A fitted model's guesses for materials that may not exist (not calculations)

| Crystal | Symmetry | Method | Remark | Largest magnetic moment from the spin density integrated over an atomic sphere [μB] |
|---|---|---|---|---|
| Sc8Mn4AlGaCo4 | C2/m | ML-r²SCAN | - | 3.49 |
| Fe2NiRuZn | P4/mmm, #123 | ML-r²SCAN | - | 3.05 |
| Dy2CoSi2 | C2/m | ML-r²SCAN | 4f moments left out | 0.99 |
| CrIrO6Sr2 | P-1, #2 | ML-r2SCAN+U | - | 2.31 |
| MgMoO3 | R-3, #148 | ML-r²SCAN | - | 1.04 |
| Ni2Co2Zn3 | P-3m1 | ML-r²SCAN | - | 1.82 |
| InMnSe3Y | P21/m, #11 | ML-r2SCAN+rVV10 | - | 4.13 |
| Hf3Zr9Ru10Rh2 | Cm | ML-r²SCAN | - | 0.39 |
| As4BeFe | P2/m, #10 | ML-r²SCAN | - | 0.91 |
| Ca2LaMoO6 | P21/c | ML-r2SCAN+U | - | 0.50 |
| Ir3NbV | P-1, #2 | ML-r²SCAN | - | 0.70 |
| AlIr2Mn8Ta | P3m1, #156 | ML-r²SCAN | - | 3.09 |